Properties predicted by machine learning for materials that may not exist

[an ML model of a learned potential] amorphous Ta2O5-Al2O3 (molar ratio 52:48): mass per unit volume = 5.49 g cm⁻³
[an ML model of a learned potential] amorphous Si69La31 oxynitride with 21% N: mass per unit volume = 3.91 g cm⁻³